Estimates, from a fitted model

Columns: ML-estimated formation enthalpy [eV/atom]; ML-estimated Young modulus [GPa]; ML-estimated shear modulus μ [GPa]
ZrSO4 is -2.53 86 33.7
FePbF5 is -2.47 56 22.3
AlAg₃ is -0.09 80 28.3
RbSrBr₃ is -2.32 20.9 8.3
Cs₂NaPrCl₆ is -2.49 26.5 10.6
AlSbF₆ is -3.03 47.5 21.1
CdRu is 0.20 155 59
FeIr₄ is -0.04 449 177
Ca2FeBiSe5 is -1.14 52 19.9
LiSn₂ is -0.25 42.2 16.3
TmHfOF₅ is -4.13 115 45.1
Mg5B2O8 is -3.05 202 83
CeSiS₄ (I4₁/amd, No. 141) is -1.55 64 24.1
Ir₂O₅ is -0.72 246 92
Ag₉Bi₃Sb₂Te₆S₈ is -0.21 31.8 11.7
Cs2SeO3 is -1.67 25.2 9.8
CaCrTe4 is -0.68 43.2 17.2
Zr₂NO is -2.42 297 117
Zn₄Ta₂O₉ is -2.42 150 55
GaH₃ (gallium trihydride) is 0.17 19.5 7.9
SmBe₂ is -0.08 105 43.2
B₂Sn₂O₇ is -2.25 206 79
K₆TlZn₂Br₁₁ is -1.65 17.1 6.7
FeN₀.₉₂Sb₀.₀₈ is -0.19 185 70